Crystal & Functional & Remark & Density [g/cm³] \\
\hline
amorphous Zn54In25Al21 oxide & ML-r2SCAN+rVV10 & a learned potential made the glass & 5.41 \\